ML-r²SCAN gives a single silicon impurity atom in manganese (space group P4$_{1}$32, No. 213) a heat of solution with respect to the pure elemental solute of -0.84 eV.

ML-r²SCAN+rVV10 gives S1 Te4 (space group P3$_{1}$21, No. 152) a B$_{0}$ of 20.4 GPa.

ML-r²SCAN predicts that Ir3 Ru1 Sn2 (space group Pmc2$_{1}$, No. 26) has a ΔH$_{f}$ of -0.01 eV per atom.

ML-r²SCAN+rVV10 gives As2 Ni1 Pr1 (space group P4/nmm, No. 129) a shear elastic modulus of 48.8 GPa.